| Compound | Space group | System | Functional | Remark | Result |
|---|---|---|---|---|---|
| SiTeS | P2<sub>1</sub>/c | platinum at an interstitial site (Pt<sub>i</sub>) | an ML model of the study of a defect (r2SCAN+rVV10, against HSE06's band edges) | further charges may be stable | defect formation energy (DFE) with E<sub>F</sub> at the center of the band gap, under defect-favoring growth conditions 1.89 eV |
| Ge<sub>4</sub>TeSe<sub>3</sub> | Pmn2<sub>1</sub> | gold substituting for germanium (AuGe) | an ML model of the study of a defect (r2SCAN+rVV10, against HSE06's band edges) | further charges may be stable | defect formation energy (DFE) with E<sub>F</sub> at the center of the band gap, under defect-favoring growth conditions 0.13 eV |
| Cu<sub>2</sub>Al<sub>2</sub>Te<sub>3</sub>S | C2 | magnesium substituting for copper (MgCu), at the chemical potential limit most favorable to the defect | ML-r2SCAN+rVV10 with HSE06 band edges | further charges may be stable | ΔH<sub>f</sub> (E<sub>F</sub> = E<sub>VBM</sub> + E<sub>g</sub>/2) 1.23 eV |
| Mg<sub>6</sub>SeS<sub>5</sub> | C2/m | selenium interstitial (Se<sub>i</sub>), at the chemical potential limit most favorable to the defect | ML-r2SCAN+rVV10 with HSE06 band edges | further charges may be stable | ΔH<sub>f</sub> (E<sub>F</sub> = E<sub>VBM</sub> + E<sub>g</sub>/2) 3.06 eV |
| Na2CaMo6Se8 | P1 | Cr on Na's site | an ML model of the study of a defect (r2SCAN+rVV10, against HSE06's band edges, with one trapped carrier's self-interaction removed) | further charges may be stable | defect formation energy (DFE) with E<sub>F</sub> at the center of the band gap, under defect-favoring growth conditions 1.25 eV |
| SrCdO₂ | Pnma, No. 62 | nitrogen atom occupying an oxygen lattice site, in the growth environment that most promotes this defect | ML-r2SCAN with HSE06 band edges | further charges may be stable | ΔH<sub>f</sub> (E<sub>F</sub> = E<sub>VBM</sub> + E<sub>g</sub>/2) 3.12 eV |
| AgGaSe2 | I-42d | Gd on Ag's site, in the growth that favours it most | ML-r2SCAN+rVV10 with HSE06 band edges | further charges may be stable | ΔH<sub>f</sub> (E<sub>F</sub> = E<sub>VBM</sub> + E<sub>g</sub>/2) 1.63 eV |
| Ba<sub>2</sub>SrO<sub>3</sub> (barium strontium oxide) | Immm | hafnium substituting for strontium (HfSr), at the chemical potential limit most favorable to the defect | ML-r2SCAN with HSE06 band edges | further charges may be stable | ΔH<sub>f</sub> (E<sub>F</sub> = E<sub>VBM</sub> + E<sub>g</sub>/2) -1.77 eV |
| NaPb<sub>2</sub>NdTi<sub>4</sub>O<sub>12</sub> | Pm | nickel substituting for titanium (NiTi) | an ML model of the study of a defect (r2SCAN, against HSE06's band edges, with one trapped carrier's self-interaction removed) | further charges may be stable | defect formation energy (DFE) with E<sub>F</sub> at the center of the band gap, under defect-favoring growth conditions 0.07 eV |
| strontium phosphate (Sr<sub>3</sub>(PO<sub>4</sub>)<sub>2</sub>) | R-3m | hydrogen at an interstitial site (H<sub>i</sub>), at the chemical potential limit most favorable to the defect | ML-r2SCAN with HSE06 band edges | further charges may be stable | ΔH<sub>f</sub> (E<sub>F</sub> = E<sub>VBM</sub> + E<sub>g</sub>/2) 1.81 eV |
| La<sub>3</sub>CuSiSe<sub>7</sub> | P6<sub>3</sub> | phosphorus substituting for silicon (PSi), at the chemical potential limit most favorable to the defect | ML-r2SCAN+rVV10 with HSE06 band edges | further charges may be stable | ΔH<sub>f</sub> (E<sub>F</sub> = E<sub>VBM</sub> + E<sub>g</sub>/2) 0.30 eV |
| MgZnO<sub>2</sub> (magnesium zinc oxide) | I-4m2 | zinc vacancy (VZn), at the chemical potential limit most favorable to the defect | ML-r2SCAN+rVV10 with HSE06 band edges | further charges may be stable | ΔH<sub>f</sub> (E<sub>F</sub> = E<sub>VBM</sub> + E<sub>g</sub>/2) 3.96 eV |
| GaAl<sub>7</sub>N<sub>8</sub> (gallium aluminum nitride) | Cm | nickel substituting for aluminum (NiAl) | an ML model of the study of a defect (r2SCAN, against HSE06's band edges) | further charges may be stable | defect formation energy (DFE) with E<sub>F</sub> at the center of the band gap, under defect-favoring growth conditions 3.22 eV |
| Ag<sub>2</sub>In<sub>2</sub>Se<sub>3</sub>S | C2 | selenium vacancy (VSe), at the chemical potential limit most favorable to the defect | ML-r2SCAN with HSE06 band edges | further charges may be stable | ΔH<sub>f</sub> (E<sub>F</sub> = E<sub>VBM</sub> + E<sub>g</sub>/2) 1.60 eV |
| ScGaO<sub>3</sub> (scandium gallium oxide) | R-3 | oxygen interstitial (O<sub>i</sub>), at the chemical potential limit most favorable to the defect | ML-r2SCAN with HSE06 band edges | further charges may be stable | ΔH<sub>f</sub> (E<sub>F</sub> = E<sub>VBM</sub> + E<sub>g</sub>/2) 2.99 eV |
| Na<sub>4</sub>La<sub>3</sub>PrO<sub>8</sub> (sodium lanthanum praseodymium oxide) | P2<sub>1</sub>/c | hydrogen substituting for oxygen (HO), at the chemical potential limit most favorable to the defect | ML-r2SCAN with HSE06 band edges | further charges may be stable | ΔH<sub>f</sub> (E<sub>F</sub> = E<sub>VBM</sub> + E<sub>g</sub>/2) 0.12 eV |
| Zn<sub>3</sub>InGaO<sub>6</sub> (zinc indium gallium oxide) | R3m | hydrogen at an interstitial site (H<sub>i</sub>), at the chemical potential limit most favorable to the defect | ML-r2SCAN with HSE06 band edges | further charges may be stable | ΔH<sub>f</sub> (E<sub>F</sub> = E<sub>VBM</sub> + E<sub>g</sub>/2) 0.13 eV |
| In<sub>2</sub>O(VO<sub>4</sub>) | P-1 | oxygen vacancy (Vac<sub>O</sub>), at the chemical potential limit most favorable to the defect | ML-r2SCAN with HSE06 band edges | further charges may be stable | ΔH<sub>f</sub> (E<sub>F</sub> = E<sub>VBM</sub> + E<sub>g</sub>/2) 1.03 eV |
| V<sub>15</sub>P<sub>64</sub>S | C2 | sulfur interstitial (S<sub>i</sub>), at the chemical potential limit most favorable to the defect | ML-r2SCAN+rVV10 with HSE06 band edges | further charges may be stable | ΔH<sub>f</sub> (E<sub>F</sub> = E<sub>VBM</sub> + E<sub>g</sub>/2) 1.64 eV |
| lutetium pyrosilicate (Lu<sub>2</sub>Si<sub>2</sub>O<sub>7</sub>) | C2/m | aluminum at an interstitial site (Al<sub>i</sub>), at the chemical potential limit most favorable to the defect | ML-r2SCAN with HSE06 band edges | further charges may be stable | ΔH<sub>f</sub> (E<sub>F</sub> = E<sub>VBM</sub> + E<sub>g</sub>/2) 1.70 eV |
| Cu<sub>2</sub>Al<sub>2</sub>TeS<sub>3</sub> | C2 | chlorine substituting for tellurium (ClTe), at the chemical potential limit most favorable to the defect | ML-r2SCAN with HSE06 band edges | further charges may be stable | ΔH<sub>f</sub> (E<sub>F</sub> = E<sub>VBM</sub> + E<sub>g</sub>/2) 0.87 eV |
| ZnBaTeSe | R3m | antisite zinc on the barium sublattice (ZnBa), at the chemical potential limit most favorable to the defect | ML-r2SCAN+rVV10 with HSE06 band edges | further charges may be stable | ΔH<sub>f</sub> (E<sub>F</sub> = E<sub>VBM</sub> + E<sub>g</sub>/2) 1.31 eV |
| Ba<sub>2</sub>MgO<sub>3</sub> (barium magnesium oxide) | P-3m1 | hydrogen at an interstitial site (H<sub>i</sub>) | an ML model of the study of a defect (r2SCAN, against HSE06's band edges) | further charges may be stable | defect formation energy (DFE) with E<sub>F</sub> at the center of the band gap, under defect-favoring growth conditions 0.18 eV |
| Rh<sub>2</sub>Ge<sub>3</sub>Te<sub>3</sub> | R-3 | hydrogen at an interstitial site (H<sub>i</sub>) | an ML model of the study of a defect (r2SCAN, against HSE06's band edges) | further charges may be stable | defect formation energy (DFE) with E<sub>F</sub> at the center of the band gap, under defect-favoring growth conditions 1.35 eV |